Calculated results with some random noise added

compound & space group & system & method & E_bind (energy released on pairing) for Sc_{Hf}× + Sc_{Hf}× -> (Sc_{Hf}–Sc_{Hf})× [eV] \\
\hline
monoclinic HfO2 & P21/c & Sc on Hf's site next to Sc on Hf's site & approximate HSE06 & 0.97 \\